Estimates, from a fitted model

Columns: ML-estimated thermal conductivity [W/(m K)]; ML-estimated bulk modulus [gigapascals]; ML-estimated linear thermal expansion coefficient [10⁻⁶/K]; ML-estimated characteristic Debye temperature [K]
Tl3As0.9P0.1Se3 0.326 19 24.3 103
PrRh3S4 5.00 130 10.8 326
K7NbP4 1.16 20 30.6 219
CuCo0.84Sn1.16S4 1.73 78 12.1 311
As2BaGe 2.42 45 11.8 214
BiK9Te6 0.65 16 30.7 149
La3P7Si 2.82 71 10.9 334
Cs2Sb3Ti3 1.73 29 19.9 164
LaNiY 3.38 49 13.3 184
HoNi4P12 (#204) 8.1 140 9.2 533
Ba2EuSb2 (#164) 1.39 30 15.9 166
tristrontium dinitride (Sr3N2) 2.41 61 15.6 292
AgAlCd2Se4 0.97 53 5.1 193
Zn0.97Hg0.03Se 6.2 63 7.7 267
B3GdO10Sr4 1.53 90 9.5 408
BiO6Tl9 0.77 27 18.8 125